At the ML-r2SCAN level, V₂FeCo₂ (Cmc2₁) shows a Drude plasma frequency of 2.33 eV. At the ML-r2SCAN level, TaPdP (P4/nmm) shows a Drude plasma frequency of 3.05 eV.